Estimates for ideal, clean interfaces

| crystal | method | remark | work of separation [J/m^2] |
|---|---|---|---|
| rhodium(111)/nickel monosilicide (111) stack | estimated r2SCAN+rVV10 | this method has passed no lab check, and failed one on pairs that react | 4.7 |
| trigonal Ni2In3(01-11) with a cubic tantalum carbide (100) overlayer | estimated r2SCAN+rVV10 | - | 2.1 |
| Nowotny–Juza lithium zinc nitride (100) with a tetragonal Pd4Se(100) overlayer | estimated r2SCAN+rVV10 | this method failed a lab check: work of separation | 2.4 |
| cubic titanium carbide (100) with a cubic LaPb3(100) overlayer | estimated r2SCAN+rVV10 | - | 1.6 |